Machine-learning estimates, not calculations

crystal & functional & remark & work of separation [J/m²] \\
\hline
Pnma PtSi(101) on Pa-3 PdAs2(111) & ML-r2SCAN+rVV10 & - & 2.19 \\
hexagonal YB2(11-20) grown on orthorhombic Ni2Si(101) & ML-r2SCAN+rVV10 & - & 3.4 \\
monoclinic Cu6Sn5(001) grown on cubic ZnS(110) & ML-r2SCAN+rVV10 & this method failed a lab check: work of separation & 0.84 \\
cubic InAs(110) grown on tetragonal Ba3SiO5(112) & ML-r2SCAN+rVV10 & - & 0.63 \\
ε-Ni3N(10-11) grown on cubic Laves phase NdMg2(110) & ML-r2SCAN+rVV10 & - & 3.56 \\
Pm-3m FeRh(110) on P-3m1 Er2O2Se(0001) & ML-r2SCAN+rVV10 & this method failed a lab check: work of separation & 1.78 \\
tetragonal VNi3(101) grown on tetragonal Sn(101) & ML-r2SCAN+rVV10 & - & 3.59 \\
α-B6O(10-11) grown on orthorhombic Bi2TeO6(110) & ML-r2SCAN+rVV10 & - & 2.95 \\
I4/mmm Ca4As2O(001) on R-3c PrAlO3(11-20) & ML-r2SCAN+rVV10 & - & 1.03 \\
hexagonal Zr(0001) grown on hexagonal SrIn2P2(0001) & ML-r2SCAN+rVV10 & this method failed a lab check: work of separation & 2.58 \\
R-3m Sr2NI(10-14) on R-3m CuCrO2(1-102) & ML-r2SCAN+rVV10 & - & 0.9 \\
face-centered cubic Pb(100) grown on tetragonal BaNb4O6(001) & ML-r2SCAN+rVV10 & - & 0.76 \\